Values estimated by a neural network for known or invented materials (not first-principles results).

ML-r2SCAN+rVV10 gives monoclinic stannous oxalate (SnC2O4) (space group C2/c, monoclinic) (remark: without LO-TO splitting) a highest zone-center phonon of 1706 cm-1.
ML-r2SCANh predicts that rhombohedral tristrontium tungstate (Sr3WO6) (space group R-3, rhombohedral) (remark: without LO-TO splitting) has a highest zone-center phonon of 796 cm-1.
ML-r2SCANh gives Na2CdSnTe4 (space group I-42m) (remark: without LO-TO splitting) a highest zone-center phonon of 197 cm-1.
ML-DFT (r2SCAN) predicts that cubic TiAu12 (space group Fm-3m, cubic) (remark: without LO-TO splitting) has a highest zone-center phonon of 195 cm-1.